According to ML-r2SCAN, Ru2Si on β-Ga2O3(100) has an interface energy E_int of 1.75 J/m².
According to ML-r2SCAN, Ti3Au on N-terminated diamond(001) has an interface energy E_int of 1.39 J/m².
At the ML-r2SCAN level, Zr2Ga on ZnO(000-1) shows an interface energy E_int of -5.16 J/m².
According to ML-r2SCAN, NiZn on AlN(0001) has an interface energy E_int of 1.95 J/m².
According to ML-r2SCAN, RuO2 on O-terminated diamond(110) has an interface energy E_int of -0.26 J/m².
At the ML-r2SCAN level, Pd2As on ZnS(110) shows an interface energy E_int of 1.04 J/m².
At the ML-r2SCAN level, ScGe on BeTe(110) shows an interface energy E_int of -0.14 J/m².
At the ML-r2SCAN level, TiIr3 on CdZnTe2(001) shows an interface energy E_int of 1.09 J/m².
According to ML-r2SCAN, NbN on c-BN(001) has an interface energy E_int of 1.92 J/m².
According to ML-r2SCAN, YCu2 on GaN(0001) has an interface energy E_int of 0.31 J/m².
At the ML-r2SCAN level, Ti on AlP(110) shows an interface energy E_int of -0.80 J/m².
According to ML-r2SCAN, V3Sn on InGaP2(001) has an interface energy E_int of -0.04 J/m².
According to ML-r2SCAN, Sn on CdS(000-1) has an interface energy E_int of 0.29 J/m².
According to ML-r2SCAN, ScNi2Ga on AlP(110) has an interface energy E_int of 0.14 J/m².
At the ML-r2SCAN level, ZrB2 on AlN(10-10) shows an interface energy E_int of 2.98 J/m².
At the ML-r2SCAN level, CoSn2 on AlAs(001) shows an interface energy E_int of 0.77 J/m².
At the ML-r2SCAN level, VRh on ZnO(0001) shows an interface energy E_int of -1.14 J/m².
According to ML-r2SCAN, NiSb on AlGaAs2(110) has an interface energy E_int of 0.93 J/m².
According to ML-r2SCAN, CuAl2 on InAlAs2(001) has an interface energy E_int of 0.83 J/m².
At the ML-r2SCAN level, Mg on β-Ga2O3(-201) shows an interface energy E_int of -5.57 J/m².
According to ML-r2SCAN, RhO2 on O-terminated diamond(110) has an interface energy E_int of 0.23 J/m².
At the ML-r2SCAN level, Ag on α-Ga2O3(0001) shows an interface energy E_int of 1.52 J/m².
At the ML-r2SCAN level, WIr on diamond(001) shows an interface energy E_int of 4.24 J/m².
At the ML-r2SCAN level, VPd2 on ZnS(110) shows an interface energy E_int of 0.95 J/m².
According to ML-r2SCAN, Ga on 6H-SiC(0001) has an interface energy E_int of 1.46 J/m².
According to ML-r2SCAN, Zr2Rh on InAlAs2(001) has an interface energy E_int of -0.26 J/m².
At the ML-r2SCAN level, ScPd2Ga on diamond(001) shows an interface energy E_int of 3.95 J/m².
According to ML-r2SCAN, ScIr2 on 3C-SiC(001) has an interface energy E_int of 1.20 J/m².
At the ML-r2SCAN level, Ti3Sb on GaN(0001) shows an interface energy E_int of -1.31 J/m².
According to ML-r2SCAN, TiSi on InGaP2(110) has an interface energy E_int of 0.69 J/m².
According to ML-r2SCAN, Nb3Te on Si(001) has an interface energy E_int of 0.60 J/m².
According to ML-r2SCAN, PdSi on 6H-SiC(000-1) has an interface energy E_int of 1.62 J/m².